Learned estimates of DFT results for possibly hypothetical materials (not calculations)

Sr4As2S (space group No. 122); ML-hybrid DFT (HSE06); optical permittivity ε_opt: 6.75